{"compound": "orthorhombic Rh1 Sb1 Te1", "space_group": "Pbca", "method": "ML-r2SCAN", "hole mass [m_0]": 0.35}
{"compound": "Ti2AlC(0001)/SiO2(100) [I-42d] contact", "method": "ML-r2SCAN+rVV10 with HSE06 band edges", "remark": "this method failed a lab check", "n-type Schottky barrier [eV]": 2.39}
{"compound": "crystalline Tc on amorphous ZrO2", "method": "ML-r2SCAN", "remark": "a learned potential made the glass; this method failed a lab check", "EWF [eV]": 4.24}
{"compound": "Pt3Pb in contact with a-HfO2", "method": "ML-r2SCAN", "remark": "a learned potential made the glass", "work of adhesion Wad for rigid separation [J m⁻²]": 0.79}